| Crystal | Symmetry | System | Theory | Remark | Result |
|---|---|---|---|---|---|
| monoclinic Sr₅PtAg₂ | C2/c | - | ML-DFT-r2SCAN | - | ΔEf -0.4 eV per atom |
| 1L-ZrS₃ in contact with ZrSiTe | - | - | ML-r2SCAN+rVV10 with HSE06 band edges | this method failed a lab check | n-SBH 0.3 eV |
| triclinic Cs₂WO₄ (010) | P1̄ | - | ML-r2SCAN+rVV10 | - | ionization energy 5.7 eV |
| Ba in Cu at 750 K | - | - | ML-DFT-r2SCAN | - | free energy of grain boundary segregation -2.3 eV |
| amorphous Si₀.₆₅Zr₀.₁₈Mg₀.₁₇O₁.₆₁₉N₀.₁₄₁ | - | - | ML-r2SCAN with HSE06's shift | a learned potential made the glass; this method failed a lab check | estimated E_Tauc 5.1 eV |
| amorphous Zr₀.₆₁B₀.₃₉O₀.₃₈₆N₀.₉₄₆ | - | - | ML-r2SCAN with HSE06's shift | a learned potential made the glass; this method failed a lab check | estimated E_Tauc 3.0 eV |
| tetragonal SrGa₂Ir₂B | P4/mmm | - | ML-DFT-r2SCAN | - | bulk modulus B0 134 GPa |
| tetragonal BaHgTe | P4/nmm | - | ML-r2SCAN+rVV10 | - | ΔEf -1.3 eV per atom |
| Co2GaAl | P4/mmm | (105) surface | ML-DFT-PBEsol | - | surface energy σ 2.2 J m-2 |
| orthorhombic PbCu₂O₃ (001) | Cmme | - | ML-RPBE | - | Ead of H using RPBE -0.1 eV |
| In₀.₉₃₇₅Ga₀.₀₆₂₅As₀.₅₆₂₅Sb₀.₄₃₇₅–In₀.₁₈₇₅Al₀.₃₁₂₅Ga₀.₅Sb heterointerface grown on InAs₀.₉₃₇₅Sb₀.₀₆₂₅(110) | - | - | ML-HSE06+SOC | this method failed a lab check | valence-band edge of In₀.₉₃₇₅Ga₀.₀₆₂₅As₀.₅₆₂₅Sb₀.₄₃₇₅ above that of In₀.₁₈₇₅Al₀.₃₁₂₅Ga₀.₅Sb -0.1 eV |
| 1L-SnO in contact with graphite | - | - | ML-r2SCAN+rVV10 with HSE06 band edges | this method failed a lab check | n-SBH 2.4 eV |